Values estimated by a neural network for possibly hypothetical materials (not calculations).

When TeMo7Br16Cl2F6 in Cm is calculated with ML-r²SCAN+U+rVV10, the predicted energy band gap is 1.45 eV.